| compound | theory | remark | electron barrier [eV] |
|---|---|---|---|
| La5Si3–GaP(100) interface | ML-r2SCAN with HSE06 band edges | this method failed a lab check | 0.90 |
| ScSn2–Ge(100) interface | ML-r2SCAN with HSE06 band edges | this method failed a lab check | 0.21 |